Estimates, from a fitted model

For each compound: ML-estimated index of refraction; ML-estimated Debye temperature Θ_D [K]; ML-estimated ε_∞
Hf0.87Y0.13O1.9 [Fm-3m, #225]: 2.1 450 4.4
CsRb2BS3: 1.8 148 3.2
BaCaCdF6: 1.5 314 2.2
TiO1.6Te0.4: 2.7 365 7.9
BiSbSeCl4: 2.5 161 6.1
K4Co3SO2F10: 1.5 315 2.1
NdSc2I3O12: 2.0 301 4.1
Rb2Cd2Se3O12: 1.7 255 2.8
Cr2Sb0.1Re0.9O6: 2.9 588 7.5
Mg0.006Ni0.0978Mn0.8802Fe0.016CO3: 1.8 517 3.1
ScH0.3Br2.7: 2.0 172 3.8
Ag2SrS2O8: 1.7 282 2.9
K2H4SO6: 1.5 304 2.1
TbOF: 1.8 405 3.3
K2Al10Ga2B4O25: 1.6 625 2.5
NaTm(SeO4)2 [P-1, #2]: 1.7 354 3.1